Machine-learning estimates, not calculations

According to ML-predicted r2SCAN+rVV10, Fm-3m YB12(110) on Pnma Ir2Si(100) has a W_sep of 4.34 J m⁻². According to ML-predicted r2SCAN+rVV10, tetragonal ZrAl3(001) on rhombohedral KPrS2(10-14) (remark: this method failed a lab check: work of separation) has a W_sep of 0.71 J m⁻².